Output of a DFT surrogate for materials that may not exist (not first-principles results)

[ML-r2SCAN+rVV10 with HSE06 band edges] film of Ga(010) on rock salt-type KBr(110): electron barrier = 2.41 eV